Machine-learning estimates, not calculations

- α-Al2O3, chlorine substituting for oxygen beside a boron atom occupying an aluminum site: ML-HSE06 (remark: shallow levels aren't counted) thermodynamic charge transition level (+1/-1) from the valence band 6.68 eV
- MgO [Fm-3m], first-neighbour pair formed by the Li_Mg substitutional defect and substitutional Ge on the Mg site: ML-predicted HSE06 (remark: shallow levels aren't counted) ε(-1/-2) measured down from the conduction band edge 0.04 eV
- monoclinic ZrO2 [P21/c], nearest-neighbor pair of an oxygen vacancy and a vacancy on the oxygen site: surrogate HSE06 binding energy (positive if they attract) (v_O(0) + v_O(+1) → v_O–v_O(+1)) 0.2 eV
- SiC [P63mc], O hopping via vacancies, 4H, on Si's site, paired with a vacancy of Si, charge +1: surrogate r2SCAN kinetic barrier to long-range diffusion 7.17 eV
- Hf0.5Zr0.5O2 in hafnia's polar orthorhombic form, with Hf and Zr in alternate (001) planes, complex of an Ag_Zr substitution and Br substituting for O: surrogate HSE06 binding energy of the neutral pair 5.83 eV
- ferroelectric orthorhombic HfO2, Sc substituting for Hf in the first coordination shell of Lu occupying one Hf site: ML-estimated HSE06 binding energy (positive if they attract) (Fermi level at the host's own trapped hole's level) 0.82 eV
- diamond cubic Si, Ag substituting for Si adjacent to Ga at a site normally held by Si: ML-HSE06 (remark: shallow levels aren't counted) +1/0 level, VBM-referenced 0.12 eV
- wurtzite GaN, 1NN complex of substitutional Mn on the Ga site with an extra Cl atom between lattice sites: surrogate HSE06 (remark: shallow levels aren't counted) location of ε(0/-1) above the valence band edge 2.7 eV
- wurtzite AlN, Ca atom occupying an Al site next to Nb replacing an Al atom: ML-HSE06 (remark: shallow levels aren't counted) transition level for +1/0 relative to the VBM 3.54 eV
- zinc-blende InP, C on P's site next to Na on In's site: ML-HSE06 (remark: shallow levels aren't counted) +1/0 level relative to the VBM 0.07 eV
- hexagonal La2O3 [P-3m1], 1NN complex of one Ge atom in place of a host La atom with the As_O substitutional defect: ML-predicted HSE06 (remark: shallow levels aren't counted) thermodynamic charge transition level (0/-2) from the valence band 3.72 eV
- rutile SnO2, Ti_Sn substitutional defect in the first coordination shell of N at an interstitial site: ML-HSE06 neutral complex dissociation energy 0.55 eV
- bixbyite In2O3 [Ia-3], substitutional B on the In site directly beside the F interstitial: surrogate HSE06 (remark: shallow levels aren't counted) transition level above valence band (0/-1) 1.5 eV
- cubic CaF2, Li_Ca-F_i complex: ML-predicted HSE06 (remark: shallow levels aren't counted) distance of the -1/-2 level below the conduction band 6.78 eV
- ZnS [F-43m], Ti migration by the interstitial mechanism, zinc-blende, charge +2: estimated HSE06 diffusion barrier 1.26 eV
- wurtzite BeO, Cu_i interstitial paired with an extra, interstitial iron atom: estimated HSE06 binding energy (positive if they attract) (Cu_i(+1) + Fe_i(+2) → Cu_i–Fe_i(+3)) -0.93 eV
- Ge-I, Zn on Ge's site next to interstitial Ni: ML-HSE06 (remark: shallow levels aren't counted) thermodynamic charge transition level (0/-1) from the valence band 0.04 eV
- AlAs [F-43m], Au atom at an interstitial site carrying total charge +1, zinc-blende: ML-r2SCAN migration barrier 0.43 eV
- rutile GeO2, F_i interstitial next to an extra, interstitial iron atom: ML-estimated HSE06 (remark: shallow levels aren't counted) transition level below conduction band (+1/0) 1.27 eV
- 2H-MoS2 [P63/mmc], first-neighbour pair formed by the Ta-on-Mo substitution and the Ca_Mo substitutional defect: ML-estimated HSE06 complex binding energy, Ca_Mo(0) + Ta_Mo(-1) + h⁺ → Ca_Mo–Ta_Mo(0) 0.46 eV
- C [Fd-3m], Al(C) diffusing via V(C) in the -1 charge state, diamond-cubic: ML-estimated r2SCAN migration enthalpy 8.37 eV
- β-Si3N4, Sn on the Si sublattice directly beside the B-on-Si substitution: surrogate HSE06 (remark: shallow levels aren't counted) 0/-1 level, VBM-referenced 0.9 eV
- beta-Ga2O3 [C2/m], W at a site normally held by Ga as a nearest neighbour of Mn on the Ga sublattice: surrogate HSE06 (remark: shallow levels aren't counted) +2/+1 level, VBM-referenced 2.28 eV